Within ML-r2SCAN+rVV10, BiIrSr (P6$_{3}$/mmc, No. 194) is found to have a stiffness coefficient c$_{11}$ of 132 GPa.
Within ML-r2SCAN+rVV10, amorphous 76.2SnO$_{2}$-10.5In$_{2}$O$_{3}$-9.9GeO$_{2}$-3.3SiO$_{2}$ (mol%) (remark: a learned potential made the glass) is found to have a mean cationic coordination number ⟨CN⟩ of 5.7.
Cmcm SrSn(010) on Pnma GdScO3(100) was studied in ML-r2SCAN+rVV10 with HSE06 band edges (remark: this method failed a lab check; 4f levels left out), where its hole barrier height equals 4.6 eV.
Within ML-r2SCAN, Y3SnN2 (P63/mmc) is found to have an average imaginary part of the interband relative permittivity (800–2500 nm) of 24.
Within ML-r2SCAN with HSE06 band edges, an interstitial H atom in BaZn$_{2}$As$_{2}$O$_{8}$ (P2$_{1}$/c, No. 14) (at the chemical potential limit most favorable to the defect) (remark: further charges may be stable) is found to have a formation energy E$_{f}$ of the defect with charge 0 for a Fermi level at the top of the valence band of 2.1 eV.
Within ML-r2SCAN, RhZnP (P2$_{1}$/c, No. 14) is found to have an interband contribution to ε$_{2}$ at 1 eV of 27.
Within ML-r2SCAN, CoZn$_{2}$LiSe$_{4}$ (I$\bar{4}$2m, No. 121) is found to have a maximum d$_{33}$ over all directions of 2 pC/N.
Ba2Zr2Zn3Cr5Si8 (Pmmm) was studied in ML-r2SCAN, where its Poisson's ratio ν equals 0.19.
Within ML-r2SCAN, Al$_{4}$Zn$_{2}$Sc$_{3}$ (C2/m, No. 12) is found to have a real permittivity ε′ at 633 nm of 0.
Within ML-r2SCAN+rVV10, Au$_{2}$Nb$_{3}$As (I4/mmm, No. 139) is found to have a λ at the reflectance dip of 516 nm.
Within ML-r2SCAN, NiRbKC$_{2}$O$_{7}$ (I4/mmm, No. 139) is found to have a conduction-band effective mass parallel to the ab plane of 6 m_e.
amorphous 79SiO$_{2}$-21SrO (mol%) was studied in ML-r2SCAN with HSE06's shift (remark: a learned potential made the glass; this method failed a lab check), where its index of refraction at 633 nm equals 1.54.